Machine-learning estimates, not calculations

* Sb(0001) grown on InTe(111): surrogate r2SCAN+rVV10 interface separation energy 0.76 J m-2
* TiIr3(110) grown on PdCu3(100): surrogate r2SCAN+rVV10 interface separation energy 3.91 J m-2
* Ru4Si3(010) grown on MgAs4(100): surrogate r2SCAN+rVV10 (remark: this method failed a lab check: work of separation) interface separation energy 1.83 J m-2
* Pm-3m YbIn(110) on R-3m SnSb2Te4(0001): surrogate r2SCAN+rVV10 (remark: this method failed a lab check: work of separation) interface separation energy 1.03 J m-2
* Ag3Sn(100) grown on PtS(110): surrogate r2SCAN+rVV10 (remark: this method failed a lab check: work of separation) interface separation energy 1.59 J m-2
* NbGe2(0001) grown on Sn2S3(001): surrogate r2SCAN+rVV10 (remark: this method failed a lab check: work of separation) interface separation energy 1.2 J m-2
* KSnAs(10-10) grown on PdSe2(001): surrogate r2SCAN+rVV10 interface separation energy 0.65 J m-2
* Im-3m K(110) on Fm-3m CeO2(110): surrogate r2SCAN+rVV10 (remark: this method failed a lab check: work of separation) interface separation energy 0.96 J m-2
* TiTc(110) grown on NaCl(100): surrogate r2SCAN+rVV10 (remark: this method failed a lab check: work of separation) interface separation energy 0.31 J m-2
* LaSb(100) grown on TaON(11-1): surrogate r2SCAN+rVV10 (remark: this method failed a lab check: work of separation) interface separation energy 0.97 J m-2
* Sc2C(01-11) grown on RuSi(100): surrogate r2SCAN+rVV10 (remark: this method failed a lab check: work of separation) interface separation energy 3.46 J m-2
* cubic TaN(100) grown on Gd2BiO2(101): surrogate r2SCAN+rVV10 interface separation energy 1.52 J m-2
* Ga(010) on V2C(110) (ζ-Fe2N structure): surrogate r2SCAN+rVV10 (remark: this method has passed no lab check, and failed one on pairs that react) work of interfacial separation per unit area 3.29 J m-2
* P42/mnm CoGa3(001) on Pm-3m SrTiO3(100): surrogate r2SCAN+rVV10 (remark: this method failed a lab check: work of separation) interface separation energy 1.35 J m-2
* HfRu(110) grown on CuInS2(110): surrogate r2SCAN+rVV10 (remark: this method failed a lab check: work of separation) interface separation energy 2.42 J m-2
* Tl(10-10) grown on Te2O5(001): surrogate r2SCAN+rVV10 (remark: this method failed a lab check: work of separation) interface separation energy 0.97 J m-2
* Cu2ZnSnS4(100) grown on t-ZrO2(100): surrogate r2SCAN+rVV10 interface separation energy 0.46 J m-2
* P4/mbm YB4(001) on Fm-3m CaTe(100): surrogate r2SCAN+rVV10 (remark: this method failed a lab check: work of separation) interface separation energy 1.32 J m-2
* I4/mmm WSi2(110) on Fm-3m Rh(111): surrogate r2SCAN+rVV10 interface separation energy 5.37 J m-2
* Ba3Nb2O8(01-12) grown on BaSnO3(110): surrogate r2SCAN+rVV10 interface separation energy 1.44 J m-2
* Ti5Si3(0001) grown on Ni2In3(01-11): surrogate r2SCAN+rVV10 interface separation energy 2.85 J m-2
* Pm-3m PdCu3(100) on Fm-3m Al(110): surrogate r2SCAN+rVV10 interface separation energy 3.39 J m-2
* In(101) on Y2Si2O7(110) (thortveitite structure): surrogate r2SCAN+rVV10 (remark: this method failed a lab check: a work of adhesion's change between two substrates) work of interfacial separation per unit area 0.53 J m-2
* ZrH2(112) grown on Mg2Sn(111): surrogate r2SCAN+rVV10 (remark: this method failed a lab check: work of separation) interface separation energy 1.51 J m-2
* TbAs(100) grown on Fe2B(101): surrogate r2SCAN+rVV10 interface separation energy 2.21 J m-2
* CoSi(100) grown on LaCu2(0001): surrogate r2SCAN+rVV10 interface separation energy 2.93 J m-2
* TiB2(10-11) grown on Ag(100): surrogate r2SCAN+rVV10 interface separation energy 2.28 J m-2
* I41md NbP(001) on Cmcm ScSi(010): surrogate r2SCAN+rVV10 interface separation energy 2.99 J m-2
* P213 RhSi(111) on Fm-3m CoSi2(111): surrogate r2SCAN+rVV10 interface separation energy 4.01 J m-2
* Ba2BiSbO6(01-12) grown on ZnCl2(010): surrogate r2SCAN+rVV10 interface separation energy 1.37 J m-2
* AgInSe2(103) grown on Li2PdO2(001): surrogate r2SCAN+rVV10 interface separation energy 0.45 J m-2
* HfC(100) grown on Si2N2O(010): surrogate r2SCAN+rVV10 (remark: this method failed a lab check: work of separation) interface separation energy 2.78 J m-2